A fitted model's guesses for known or invented materials:

aluminum arsenide (001)–calcium disilicide interface by ML-r2SCAN with HSE06 band edges (remark: this method failed a lab check) → electron barrier height 0.66 eV
silicon (001)–Mg2Er interface, with B segregated at the interface by ML-r2SCAN with HSE06 band edges (remark: this method failed a lab check; 4f levels left out) → electron barrier height 0.19 eV
aluminum nitride (0001)–PdBi2 interface by ML-r2SCAN with HSE06 band edges (remark: this method failed a lab check) → electron barrier height 2.36 eV
N-terminated diamond (001)–YGa2 interface by ML-r2SCAN with HSE06 band edges (remark: this method failed a lab check) → electron barrier height 3.42 eV
ScAs on Si(110), with segregated Ga by ML-r2SCAN with HSE06 band edges (remark: this method failed a lab check) → electron barrier height 0.57 eV
c-BN (001)–scandium trialuminide interface by ML-r2SCAN with HSE06 band edges (remark: this method failed a lab check) → electron barrier height 2.93 eV
aluminum phosphide (110)–chromium monoboride interface by ML-r2SCAN with HSE06 band edges (remark: this method failed a lab check) → electron barrier height 0.59 eV
β-Ga2O3 (010)–dimolybdenum boride interface by ML-r2SCAN with HSE06 band edges (remark: this method failed a lab check) → electron barrier height 0.46 eV
silicon (001)–YRh5 interface, with Y segregated at the interface by ML-r2SCAN with HSE06 band edges (remark: this method failed a lab check) → electron barrier height 0.46 eV
α-Ga2O3 (0001)–manganese monosilicide interface by ML-r2SCAN with HSE06 band edges (remark: this method failed a lab check) → electron barrier height 0.56 eV
PtSn on In2AsP(110) by ML-r2SCAN with HSE06 band edges (remark: this method failed a lab check) → electron barrier height 0.02 eV
H-terminated diamond (110)–YRh interface by ML-r2SCAN with HSE06 band edges (remark: this method failed a lab check) → electron barrier height 3.99 eV